HgNiSb(110) surface in F-43m, cubic by ML-DFT (r2SCAN) → surface energy per unit area 0.64 J/m^2
In13La16 in P-62m, hexagonal by ML-DFT (r2SCAN) → predicted E_gap 0.00 eV
PdNi7As8(13-2) surface in P1, triclinic by ML-DFT (r2SCAN) → surface energy per unit area 0.92 J/m^2
amorphous silicon yttrium lanthanum aluminum oxide (Y/(Si+Y+La+Al) = 0.14, La/(Si+Y+La+Al) = 0.14, Al/(Si+Y+La+Al) = 0.1) by ML-DFT (r2SCAN) (remark: a learned potential made the glass) → predicted Eg including tail states 4.53 eV
Zn6Al6Te9Se2S in P-1, triclinic, substitutional Si impurity at the Al site (Si_Al) by ML-r2SCAN+rVV10 with HSE06 band edges (remark: further charges may be stable) → (0/+1) defect level above the top of the valence band 1.53 eV
Ir2Pd in I4/mmm, tetragonal by ML-hybrid DFT (HSE06) → predicted E_gap 0.00 eV
La0.5Y0.5InO3/KNbO3 heterojunction, pseudomorphic on SrTiO3(001) by an ML model of a dielectric-dependent hybrid + spin-orbit coupling (remark: this method failed a lab check) → valence band lineup (La0.5Y0.5InO3 measured from KNbO3) 0.21 eV
Ca4Sb2O(001)/CuGaS2(101) junction by ML-r2SCAN+rVV10 with HSE06 band edges → valence band lineup (Ca4Sb2O measured from CuGaS2) 1.01 eV
ZrNiMgO4(110) surface in P4_122, tetragonal by ML-DFT (r2SCAN) → surface energy per unit area 1.24 J/m^2
W8Ag5S24 in Pmm2, orthorhombic, neutral S vacancy (V_S), under sulfur-rich conditions by ML-DFT (r2SCAN) → defect formation enthalpy ΔHf 1.00 eV
Y2BaRb7B15O30 in R32, rhombohedral by ML-DFT (r2SCAN) → hole effective mass 4.9 m_0
face-centered cubic aluminum, dilute Fe solute by ML-DFT (r2SCAN) → enthalpy of solution from the pure element -0.44 eV